NdLaAuZn (Amm2)
functional: ML-r²SCAN
incompressibility K: 59 GPa

ErPt3Al5 (Pnma)
functional: ML-r²SCAN
incompressibility K: 142 GPa

Ta<sub>4</sub>CaO<sub>11</sub> (P6<sub>3</sub>22)
functional: ML-r²SCAN
incompressibility K: 190 GPa

PdFeY<sub>2</sub>Te (P4/mmm)
functional: ML-r²SCAN
incompressibility K: 77 GPa

SrCdZr2O6 (No. 65)
functional: ML-r²SCAN
incompressibility K: 170 GPa

BiFeMgCaS<sub>5</sub> (Pca2<sub>1</sub>)
functional: ML-r2SCAN+rVV10
incompressibility K: 47 GPa

Zn<sub>4</sub>AsAuN<sub>2</sub> (R3)
functional: ML-r²SCAN
incompressibility K: 104 GPa

VMnPtIr (Pmmm)
functional: ML-r²SCAN
incompressibility K: 206 GPa

Sn<sub>3</sub>KSbAs (P2<sub>1</sub>/m)
functional: ML-r2SCAN+rVV10
incompressibility K: 26 GPa

Rh<sub>2</sub>Pt<sub>3</sub>Ga<sub>3</sub>V<sub>3</sub>Mn<sub>3</sub> (I4/mmm)
functional: ML-r²SCAN
incompressibility K: 166 GPa

SnAgFe<sub>2</sub>La<sub>2</sub>C (C2/m)
functional: ML-r²SCAN
incompressibility K: 76 GPa

IrMo<sub>2</sub>TlTi<sub>7</sub> (Fmm2)
functional: ML-r²SCAN
incompressibility K: 150 GPa

RbVWO6 (No. 146)
functional: ML-r²SCAN
incompressibility K: 48 GPa

YLaGeF (P4/nmm)
functional: ML-r²SCAN
incompressibility K: 72 GPa

Na<sub>2</sub>CO<sub>3</sub> (C2/c)
functional: ML-r²SCAN
incompressibility K: 48 GPa

MoTa<sub>3</sub>Au<sub>2</sub> (R-3m)
functional: ML-r²SCAN
incompressibility K: 216 GPa